Surrogate-model predictions

compound & functional & remark & work of separation [J/m²] \\
\hline
cubic RbF (100) on a cubic AgCl (100) substrate & ML-predicted r2SCAN+rVV10 & - & 0.44 \\
P63/m Nb3Se4(10-10) on Pna21 MgGeN2(100) & ML-predicted r2SCAN+rVV10 & this method failed a lab check: work of separation & 1.84 \\